According to ML-r2SCAN, Tm5Ir3 (P4/ncc) has a ħω_p of 1.9 eV.
At the ML-r2SCAN level, RuCu3Zn4 (P4/mmm) shows a ħω_p of 5.5 eV.